Output of a DFT surrogate for real and hypothetical materials.

formula	space group	theory	best-axis ρλ [×10⁻¹⁶ Ω m²]
IrPoV2O8	Cmmm	ML-r²SCAN+U	29.9